Machine-learning estimates, not calculations

cubic ScPt(111) deposited on cubic V₃Sb(111) by estimated r²SCAN+rVV10 → work per unit area to separate the interface into two free surfaces 3.5 J m-2
orthorhombic yttrium monosilicide (001) deposited on trigonal IrGe₄(0001) by estimated r²SCAN+rVV10 → work per unit area to separate the interface into two free surfaces 2.3 J m-2
orthorhombic platinum silicide (100) deposited on tetragonal magnesium silicon arsenide (001) by estimated r²SCAN+rVV10 (remark: this method failed a lab check: work of separation) → work per unit area to separate the interface into two free surfaces 2.1 J m-2
nickel(001)/N-terminated Ti₃AlN(111) by estimated r²SCAN+rVV10 (remark: this method has passed no lab check, and failed one on pairs that react) → reversible work per unit area to separate the interface into two free surfaces 4.1 J m-2
tetragonal Hf₃Si₂(110) deposited on face-centered cubic nickel(100) by estimated r²SCAN+rVV10 → work per unit area to separate the interface into two free surfaces 5.1 J m-2
orthorhombic platinum digermanide (110) deposited on cubic zinc aluminate (110) by estimated r²SCAN+rVV10 (remark: this method failed a lab check: work of separation) → work per unit area to separate the interface into two free surfaces 1.1 J m-2
calcium(111)/YLF(112) by estimated r²SCAN+rVV10 (remark: this method failed a lab check: a work of adhesion's change between two substrates) → reversible work per unit area to separate the interface into two free surfaces 0.6 J m-2
CsCl-type TiTc(111) deposited on tetragonal bismuth oxytelluride (103) by estimated r²SCAN+rVV10 (remark: this method failed a lab check: work of separation) → work per unit area to separate the interface into two free surfaces 3.1 J m-2
monoclinic hafnium triselenide (001) deposited on tetragonal copper indium sulfide (110) by estimated r²SCAN+rVV10 → work per unit area to separate the interface into two free surfaces 0.4 J m-2
hafnium(0001)/beryllium oxide (112̄0) by estimated r²SCAN+rVV10 (remark: this method failed a lab check: a work of adhesion's change between two substrates) → reversible work per unit area to separate the interface into two free surfaces 1.2 J m-2
Im-3m Nb(110) on Pm-3m VIr3(110) by estimated r²SCAN+rVV10 → work per unit area to separate the interface into two free surfaces 6 J m-2
Fd-3m PrMg2(110) on Pbcn FeAl3Si2(110) by estimated r²SCAN+rVV10 → work per unit area to separate the interface into two free surfaces 2.5 J m-2
P63/mcm Nb5N6(10-12) on Pc Ag2ZnSiO4(010) by estimated r²SCAN+rVV10 (remark: this method failed a lab check: work of separation) → work per unit area to separate the interface into two free surfaces 2.1 J m-2
cubic Laves phase ScNi₂(111) deposited on hexagonal cobalt(101̄1) by estimated r²SCAN+rVV10 → work per unit area to separate the interface into two free surfaces 4.1 J m-2
C49 zirconium disilicide (021) deposited on α-Al(111) by estimated r²SCAN+rVV10 → work per unit area to separate the interface into two free surfaces 2 J m-2
barium(110)/TaN-terminated ditantalum nitride (1̄21̄1) by estimated r²SCAN+rVV10 (remark: this method has passed no lab check, and failed one on pairs that react) → reversible work per unit area to separate the interface into two free surfaces 1.7 J m-2